# Approximate values from a learned model for possibly hypothetical materials

We ran ML-r²SCAN+rVV10 with HSE06 band edges on Ta (110) on top of InGaO3 (11-20), coincidence cell 2 (remark: this method failed a lab check) and found that its n-SBH is -0.23 eV.